Machine-learning estimates, not calculations

Within ML-estimated HSE, a gallium-on-carbon substitution adjacent to a germanium-on-carbon substitution in 4H-SiC is found to have a binding energy (positive if they attract) (Fermi level at mid-gap) of -0.24 eV.